Estimates for ideal, clean interfaces

formula; theory; work of separation [J/m²]
film of CuAl2(101) on Ti2O(10-10); ML-estimated r2SCAN+rVV10; 3.48